Ta2NbS6 (No. 12) by ML-r2SCAN+rVV10 => formation enthalpy -1.19 eV/atom
AlAs0.8125P0.1875/In0.25Ga0.75P heterostructure on a (001) GaAs0.25P0.75 substrate by ML-HSE06+SOC (remark: this method failed a lab check) => E_c(second layer) - E_c(first layer) 0.45 eV